Surrogate-model predictions

At the estimated DFT-r2SCAN level, Cu migration by the interstitial mechanism in MgO in Fm-3m (rock-salt, charge -1) shows a migration barrier of 0.72 eV.
According to ML-DFT-r2SCAN, diffusion of interstitial Re in SnO₂ (tin dioxide) in No. 136 (rutile, q=+4) has a migration barrier of 1.66 eV.
According to ML-estimated DFT-r2SCAN, diffusion of interstitial As in BeO (beryllium oxide) in No. 186 (wurtzite, q=-1) has a migration barrier of 1.35 eV.
At the estimated DFT-HSE06 level, migration of the Mo_In–V_In pair in In₂O₃ (indium(III) oxide) in No. 206 (bixbyite, q=-2) shows a migration barrier of 2.98 eV.
According to estimated DFT-r2SCAN, migration of the Mn_Si–V_Si pair in Si (silicon) (q=0) has a migration barrier of 1.3 eV.
At the estimated DFT-r2SCAN level, diffusion of interstitial Mn in TiO₂ (titanium dioxide) in No. 136 (rutile, q=+1) shows a migration barrier of 0.8 eV.
At the estimated DFT-r2SCAN level, diffusion of interstitial O in SiC (silicon carbide) in No. 186 (4H, q=+2) shows a migration barrier of 2.87 eV.
At the surrogate DFT-r2SCAN level, diffusion of interstitial Ag in LiTaO₃ (lithium tantalate) in No. 161 (rhombohedral, q=0) shows a migration barrier of 1.23 eV.
At the ML-estimated DFT-r2SCAN level, diffusion of interstitial Ca in HfZrO₄ (HZO) in No. 7 (ordered ferroelectric, q=+2) shows a migration barrier of 2.17 eV.
According to estimated DFT-r2SCAN, migration of the Ag_Si–V_Si pair in NiSi₂ (nickel disilicide) in No. 225 (fluorite-type) has a migration barrier of 1.82 eV.
At the ML-estimated DFT-r2SCAN level, Cu migration by the vacancy mechanism in Sc2O3 in Ia-3 (bixbyite, on Sc's site, paired with a vacancy of Sc, charge -4) shows a migration barrier of 2.18 eV.
According to ML-predicted DFT-r2SCAN, migration of the Cu_Ga–V_Ga pair in GaN (gallium nitride) (q=-5) has a migration barrier of 2.03 eV.
According to ML-predicted DFT-HSE06, Be migration by the interstitial mechanism in Si3N4 in P63/m (β-phase, charge 0) has a migration barrier of 0.64 eV.
According to ML-estimated DFT-HSE06, Sb migration by the interstitial mechanism in AlAs in F-43m (zinc-blende, charge -1) has a migration barrier of 1.1 eV.
At the ML-DFT-r2SCAN level, diffusion of interstitial He in Pt (platinum) shows a migration barrier of 0.55 eV.
At the ML-predicted DFT-r2SCAN level, Si migration by the interstitial mechanism in SnO in P4/nmm (tetragonal, charge +4) shows a migration barrier of 1.48 eV.